compound & symmetry & method & static permittivity \\
\hline
Zr₃Ni₅Pd₂F₃₀ & Fm-3m & ML-r2SCAN+U and HSE06 & 5.62 \\